Rough figures, taken from calculations and perturbed at random

According to approximate hybrid DFT (HSE06), interstitial H next to interstitial O in monoclinic HfO2 in P21/c has a (+/-) thermodynamic transition level above the valence band edge of 1.94 eV.